Neural-network predictions for known or invented materials.

ML-r2SCAN+rVV10 shifted to the HSE06 gap run on CsNaBaBr₄ in P2₁/m finished: Abbe number = 35.2
ML-r2SCAN shifted to the HSE06 gap run on ZnSb2F8 in P-4 finished: Abbe number = 39.8
ML-r2SCAN+rVV10 shifted to the HSE06 gap run on O20H16Br2CuN8S2 in P-1 finished: Abbe number = 50.2
ML-r2SCAN+U shifted to the HSE06 gap run on BaRa₂Co₆As₆O₂₄ in P1̄ finished: Abbe number = 40.2
ML-r2SCAN+rVV10 shifted to the HSE06 gap run on B5H13N3O4S in P-1 finished: Abbe number = 50.0
ML-r2SCAN+U shifted to the HSE06 gap run on CdCaCu(PO₄)₂ in Cmm2 finished: Abbe number = 44.2
ML-r2SCAN+rVV10 shifted to the HSE06 gap run on PF₅ in Pnma finished: Abbe number = 130
ML-r2SCAN shifted to the HSE06 gap run on KVTeS₆ in P3̄1c finished: Abbe number = 5.59
ML-r2SCAN+rVV10 shifted to the HSE06 gap run on RbLiSrCl₄ in P2₁/m finished: Abbe number = 49.5
ML-r2SCAN+rVV10 shifted to the HSE06 gap run on WAs₂O₈ in C2/m finished: Abbe number = 27.2
ML-r2SCAN+U shifted to the HSE06 gap run on La₃TaNi₈O₂₀ in Pm finished: Abbe number = 8.0
ML-r2SCAN shifted to the HSE06 gap run on α-HfMo₂O₈ finished: Abbe number = 24.8
ML-r2SCAN shifted to the HSE06 gap run on CsSbF₄ in Pbam finished: Abbe number = 41.4
ML-r2SCAN+U shifted to the HSE06 gap run on Sr(VO)₂(AsO₄)₂ in Cmce finished: Abbe number = 30.6
ML-r2SCAN+U shifted to the HSE06 gap run on Mg₃(PO₄)₂ in P2₁/c finished: Abbe number = 84
ML-r2SCAN shifted to the HSE06 gap run on La4Ti3O12 in P-1 finished: Abbe number = 29.2